These calculated values have been blurred a little, so none is exact

When substitutional La on the Hf site adjacent to one Zr atom in place of a host Hf atom in monoclinic HfO2 is calculated with approximate HSE06 (remark: the host may rearrange around La_Hf(+2)), the equilibrium binding energy at the host's own trapped hole's level is 0 eV. When Mg-site Ti with an adjacent Mg vacancy in the 0 charge state in MgO (space group Fm-3m) (rock-salt) is calculated with approximate r2SCAN, the migration barrier (in all three dimensions) is 3.07 eV.